Q: What does ML-r²SCAN give for amorphous As61Mg39 oxynitride with 14% N (remark: a learned potential made the glass)?
A: The formation energy is -2.06 eV/atom.

Q: What does ML-r²SCAN give for non-crystalline 50SiO₂-33.7MgO-10.5Ta₂O₅-5.8Al₂O₃ (mol%) (remark: a learned potential made the glass)?
A: The formation energy is -2.95 eV/atom.

Task: estimate the ML-r²SCAN+D3 result for non-crystalline As₃₆Ge₁₅Ga₁₆Se₂₅Si₈ (remark: a learned potential made the glass).
Answer: formation energy -0.18 eV/atom

Q: What does ML-r²SCAN+D3 give for amorphous Ge35As18Se38Te9 (remark: a learned potential made the glass)?
A: The formation energy is -0.06 eV/atom.

Q: What does ML-r²SCAN give for amorphous Al58Si42 oxide (remark: a learned potential made the glass)?
A: The formation energy is -3.02 eV/atom.

Task: estimate the ML-r²SCAN+D3 result for non-crystalline Ge₂₁Ga₇Se₇₂ (remark: a learned potential made the glass).
Answer: formation energy -0.20 eV/atom

Task: estimate the ML-r²SCAN+D3 result for amorphous As23Si18Te32Se27 (remark: a learned potential made the glass).
Answer: formation energy -0.07 eV/atom

Q: What does ML-r²SCAN give for non-crystalline 54.4SiO₂-18.3Al₂O₃-27.2MgO (mol%) (remark: a learned potential made the glass)?
A: The formation energy is -2.98 eV/atom.

Q: What does ML-r²SCAN+D3 give for non-crystalline As₂₉Sb₁₄Ge₆S₅₁ (remark: a learned potential made the glass)?
A: The formation energy is -0.12 eV/atom.

Q: What does ML-r²SCAN+D3 give for amorphous Te7Ga5Se61S27 (remark: a learned potential made the glass)?
A: The formation energy is 0.02 eV/atom.

Task: estimate the ML-r²SCAN result for non-crystalline Sr₀.₅Si₀.₃₇Mg₀.₁₃O₀.₆₈₅N₀.₄₅₇ (remark: a learned potential made the glass).
Answer: formation energy -2.25 eV/atom

Q: What does ML-r²SCAN+D3 give for non-crystalline As₂₁Sb₇₉ (remark: a learned potential made the glass)?
A: The formation energy is -0.01 eV/atom.

Task: estimate the ML-r²SCAN result for non-crystalline Al₀.₅Si₀.₅O₀.₈₇₅N₀.₅₈₃ (remark: a learned potential made the glass).
Answer: formation energy -2.19 eV/atom

Task: estimate the ML-r²SCAN+D3 result for non-crystalline Ge₃₀Ta₁₁Se₅₉ (remark: a learned potential made the glass).
Answer: formation energy -0.34 eV/atom

Q: What does ML-r²SCAN give for non-crystalline 94.2GeO₂-5.8Sc₂O₃ (mol%) (remark: a learned potential made the glass)?
A: The formation energy is -2.22 eV/atom.

Q: What does ML-r²SCAN give for amorphous As54Sc31Ti15 oxynitride with 37% N (remark: a learned potential made the glass)?
A: The formation energy is -1.92 eV/atom.

Q: What does ML-r²SCAN+D3 give for non-crystalline As₁₂Sb₁₃S₆₁Se₁₄ (remark: a learned potential made the glass)?
A: The formation energy is -0.03 eV/atom.

Q: What does ML-r²SCAN+D3 give for amorphous Ge16Ga9S75 (remark: a learned potential made the glass)?
A: The formation energy is -0.22 eV/atom.

Q: What does ML-r²SCAN+D3 give for non-crystalline Ga₂₆Sb₁₃Se₃₅Te₂₆ (remark: a learned potential made the glass)?
A: The formation energy is -0.34 eV/atom.

Task: estimate the ML-r²SCAN result for non-crystalline 27.4Ta₂O₅-54.8SiO₂-17.8TiO₂ (mol%) (remark: a learned potential made the glass).
Answer: formation energy -2.93 eV/atom

Task: estimate the ML-r²SCAN result for non-crystalline Al₀.₅₂Si₀.₃₂Sc₀.₁₆O₁.₂₀₇N₀.₃₀₂ (remark: a learned potential made the glass).
Answer: formation energy -2.73 eV/atom

Q: What does ML-r²SCAN+D3 give for non-crystalline Ge₂₂Se₇₈ (remark: a learned potential made the glass)?
A: The formation energy is -0.10 eV/atom.

Q: What does ML-r²SCAN+D3 give for non-crystalline Ge₄₈Si₁₀Ga₁₃Se₂₉ (remark: a learned potential made the glass)?
A: The formation energy is -0.16 eV/atom.

Task: estimate the ML-r²SCAN result for non-crystalline Ge₀.₆₁Al₀.₂₉Sr₀.₁O₁.₅₂₈N₀.₁₅₁ (remark: a learned potential made the glass).
Answer: formation energy -2.34 eV/atom